Estimates, from a fitted model

Each compound, then its ML-estimated Young's modulus E [GPa]
Eu6Zr4NiSeS14: 80
AlTa2Si: 270
La3H12C8O5: 44
CoB2: 340
CoSn3 (C2/m, no. 12): 120
Nb2Al0.94Ga0.06C: 280
Mn2AlCo2: 220
Ti4HfTa4N: 200